Estimates for ideal, clean interfaces

Formula	Theory	Remark	W_sep [J/m2]
TiRu(100) deposited on LaSeF(101̄4)	ML-predicted r2SCAN+rVV10	this method failed a lab check: work of separation	1.91